Estimated by a model fitted to DFT

{"compound": "corundum (Al2O3)", "system": "germanium–silver defect pair (Ge_Al–Ag_Al)", "method": "ML-predicted HSE06 hybrid DFT", "binding energy (neutral pair from neutral constituents, positive if bound) [eV]": 5.37}
{"compound": "2H-MoS2", "space_group": "P63/mmc", "system": "Ag on Mo's site next to Be on Mo's site", "method": "estimated HSE06 hybrid DFT", "binding energy (Ag_Mo′ + Be_Mo′′ → (Ag_Mo-Be_Mo)′′′, positive if bound) [eV]": 0.26}